{"formula": "tetragonal Ba₂HfO₄", "sg": "No. 139", "case": "hafnium-site vanadium", "xc": "ML-HSE", "remark": "further charges may be stable", "(1+/0) defect level above the top of the valence band [eV]": 1.78}
{"formula": "triclinic Ag₂Zn₂Mo₃O₁₂", "sg": "No. 1", "xc": "ML-HSE", "enthalpy of formation [eV atom⁻¹]": -1.59}
{"formula": "trigonal TiSe₂ (0001) on top of cubic Li₂Se (111)", "xc": "ML-r2SCAN+rVV10 with HSE06 band edges", "remark": "this method failed a lab check", "n-type barrier height [eV]": 3.47}
{"formula": "MgMnNiRh", "sg": "F-43m", "xc": "ML-r²SCAN", "bulk modulus [GPa]": 142}